Estimated by a model fitted to DFT

Calculations on NbSe₂(0001) [P6₃/mmc]/YCu₅(10-10) [P6/mmm] with ML-predicted r²SCAN+rVV10 yield a work of interfacial separation of 2.18 J/m².

Calculations on Pm-3m PrB6(111) on P63/mmc K3As(10-10) with ML-predicted r²SCAN+rVV10 (remark: this method failed a lab check: work of separation) yield a work of interfacial separation of 0.75 J/m².